At the ML-r²SCAN+rVV10 with HSE06 band edges level, an Al(001) coating on Hf-terminated SrHfO3(010) shows a Schottky barrier to the conduction band of 1.74 eV.